Crystal, Symmetry, Case, Functional, Remark, Result
Cu3CrSn2Sb2, Cmm2, -, ML-r2SCAN meta-GGA, -, formation energy from the elements 0.06 eV per atom
TaON(100) [P21/c]/BeSiN2(010) [Pna21] stack, -, -, ML-r2SCAN+rVV10, this method failed a lab check, work per unit area to separate the interface into two free surfaces 3.21 J/m^2
S3Sc4Tl, #123, -, ML-r2SCAN meta-GGA, -, shear modulus 50 GPa
Ge2B10As3C10, Imm2, -, ML-r2SCAN meta-GGA, without LO-TO splitting, highest phonon wavenumber at q = 0 (without LO–TO splitting) 1350 1/cm
CoFe2Ge6La9Zn2, #99, -, ML-r2SCAN meta-GGA, -, shear modulus 31.1 GPa
Al2F8Sn, #164, -, ML-r2SCAN meta-GGA, -, hole effective mass m_p* 3.9 m₀
CuPd2Y8, #12, (113) face, ML-r2SCAN meta-GGA, -, γ_surf 1.10 J/m^2
AtHfNb4Ru10Ta4, #123, -, ML-r2SCAN meta-GGA, -, formation energy from the elements -0.37 eV per atom
LaYTeHN, P21/m, (001) surface, ML-r2SCAN meta-GGA, -, ionisation energy 4.92 eV
Ag(100)/single-layer WS2 contact, -, -, ML-r2SCAN+rVV10 with HSE06 band edges, this method failed a lab check, electron barrier height 0.49 eV
"a-SiO2/(Mo,Sm)O_x/a-HfO2 (Mo:Sm = 50:50 in the interlayer)", -, -, ML-r2SCAN meta-GGA, a learned potential made the glass; this method failed a lab check; the HfO2 is largely crystalline, ΔV_T -0.318 V
ZnC4P2H4Cl2, #12, v_P, ML-DD-RSH-CAM, further charges may be stable, (+1/0) CTL above the VBM 2.24 eV
In8S19U6V3, #14, -, "ML-r2SCAN+rVV10, quasi-harmonic to first order", -, direction-averaged linear expansion coefficient α_L(300 K) computed with the r2SCAN functional 14.8 ppm/°C
amorphous Si35S65, -, -, ML-r2SCAN+rVV10, a learned potential made the glass, mass per unit volume 2.05 g cm⁻³
CdGe2NiO6, #15, -, ML-r2SCAN+U and HSE06, -, ε_s 8.9
W(110)/TaSi2(10−11), -, -, ML-r2SCAN+rVV10, this method failed a lab check, reversible work per unit area to separate the interface into two free surfaces 4.46 J/m^2
β-Ga2O3/β-AlIn0.25Ga0.75O3 on β-AlGaO3(001), -, -, an ML model of a dielectric-dependent hybrid+SOC, this method failed a lab check, ΔE_c (β-AlIn0.25Ga0.75O3 relative to β-Ga2O3) 0.53 eV
AlGaAs (37.5% Al)/SiGe (87.5% Ge) heterojunction on a (001) Ge substrate, -, -, ML-HSE06+SOC, this method failed a lab check, ΔE_c (Si0.125Ge0.875 relative to Al0.375Ga0.625As) -0.20 eV
ZrSiS (zirconium silicon sulfide), #129, -, ML-GGA-PBEsol, -, compression modulus 141 GPa
GdO8TlW2, #82, -, ML-r2SCANh, -, high-frequency relative permittivity 4.09
PbZr0.25Hf0.75O3/Ba0.5Sr0.5Zr0.75Sn0.25O3 heterojunction on a (001) GdScO3 substrate, -, -, an ML model of a dielectric-dependent hybrid+SOC, this method failed a lab check, ΔE_c (Ba0.5Sr0.5Zr0.75Sn0.25O3 relative to PbZr0.25Hf0.75O3) 1.59 eV
Cd2IPSTeZn2, #7, -, ML-r2SCAN meta-GGA, -, formation energy from the elements -0.56 eV per atom
As3Mg2PSi2, #5, "Si_Mg, at the allowed chemical potentials that minimize its formation energy", ML-r2SCAN with HSE06 band edges, further charges may be stable, E_form (E_F at midgap) 1.43 eV
Na(110)/VN(110), -, -, ML-r2SCAN+rVV10, this method failed a lab check, reversible work per unit area to separate the interface into two free surfaces 1.54 J/m^2
Lu4O9Sr3, #146, -, ML-DD-RSH-CAM with spin-orbit coupling, -, estimated E_gap 6.31 eV
CoRb5Se4, #36, "v_Se^0, Se-rich", ML-r2SCAN+rVV10, -, energy of formation 2.43 eV
CaY2Be2SiS8, Amm2, -, ML-r2SCAN meta-GGA, -, ε_s 12.6
β-Ga2O3/β-(Al0.125Ga0.875)2O3 heterojunction on a (001) β-Al1.5In0.5O3 substrate, -, -, an ML model of a dielectric-dependent hybrid+SOC, this method failed a lab check, ΔE_c (β-Al0.25Ga1.75O3 relative to β-Ga2O3) 0.19 eV
amorphous (TiO2)0.818(Nb2O5)0.105(BaO)0.077, -, -, ML-r2SCAN+rVV10, a learned potential made the glass, energy of formation ΔE_f -3.23 eV per atom
Pb(001)/rutile-structured SiO2(110), -, -, ML-r2SCAN+rVV10, this method failed a lab check, reversible work per unit area to separate the interface into two free surfaces 0.45 J/m^2
Cs2Na12S7, #147, -, ML-r2SCAN meta-GGA, -, estimated E_gap 2.76 eV
B4MgNb2Y, #20, -, ML-r2SCAN meta-GGA, -, formation energy from the elements -0.58 eV per atom